These calculated values have been blurred a little, so none is exact.

Our approximate HSE06 estimate of the complex binding energy (neutral defects, isolated defects minus complex) for the Al$_{Si}$–Ti$_{Si}$ complex in 4H-SiC (remark: a level of Al_Si(0) may be missing) is about -0.19 eV.
As for Al on Zn's site next to interstitial H in zinc-blende ZnS (F-43m), the complex binding energy (neutral defects, isolated defects minus complex) with approximate HSE06 comes out at 2.85 eV.
For the complex binding energy (neutral defects, isolated defects minus complex) for the Al$_{Si}$–Cl$_{C}$ complex in 4H-SiC (P6$_3$mc), the approximate HSE06 value is 3.71 eV.
In the approximate HSE06 description of the O$_{N}$–O$_{N}$ complex in c-BN, the complex binding energy (neutral defects, isolated defects minus complex) is 2.26 eV.
Here the complex binding energy (neutral defects, isolated defects minus complex) for the Si$_{Ga}$–Zn$_{Ga}$ complex in zincblende GaP (F$\bar{4}$3m) is given by approximate HSE06 as about 2.3 eV.
Approximate HSE06 predicts the complex binding energy (neutral defects, isolated defects minus complex) for the Sb$_{Si}$–F$_{i}$ complex in zincblende SiGe (F$\bar{4}$3m, an ordered alloy) (remark: F_i can rearrange into a lower defect) to be about 1.60 eV.
Within approximate HSE06, the complex binding energy (neutral defects, isolated defects minus complex) for the In$_{Si}$–Fe$_{i}$ complex in Si-I comes to 1.6 eV.
At the approximate HSE06 level, the complex binding energy (neutral defects, isolated defects minus complex) for P on Se's site next to a vacancy of W in 2H-WSe2 (P63/mmc) (remark: P_Se–v_W(0) can rearrange into a lower defect; P_Se–v_W can rearrange into a lower defect) is 0.9 eV.
Approximate HSE06 complex binding energy (neutral defects, isolated defects minus complex) for Al on B's site next to Be on B's site in h-BN (P63/mmc): about 0.5 eV.
With exchange and correlation described by approximate HSE06, the complex binding energy (neutral defects, isolated defects minus complex) for the Li$_{Ga}$–N$_{O}$ complex in monoclinic Ga$_2$O$_3$ is 2.05 eV.
In this work, the complex binding energy (neutral defects, isolated defects minus complex) for the C$_{Si}$–Ge$_{Si}$ complex in β-Si$_3$N$_4$ at the approximate HSE06 level is about 0.1 eV.
According to approximate HSE06, the complex binding energy (neutral defects, isolated defects minus complex) for the Zr$_{Si}$–K$_{i}$ complex in quartz (SiO$_2$) (P3$_2$21) equals 1.45 eV.
